| Formula | Symmetry | System | Method | Result |
|---|---|---|---|---|
| hexagonal Ti | P63/mmc | Sn at infinite dilution | ML-r2SCAN | solution energy E_sol (elemental solute reference) -1.10 eV |
| cubic ScIn3 | Pm-3m | indium vacancy diffusion, path: the easiest | ML-r2SCAN on a learned potential's paths | diffusion energy barrier 0.57 eV |
| monoclinic Si3Al2MnO6 | C2/m | - | ML-r2SCAN+U | formation energy from the elements -2.46 eV atom⁻¹ |
| cubic InSc7O12 | Im-3 | - | ML-r2SCAN | formation energy from the elements -3.59 eV atom⁻¹ |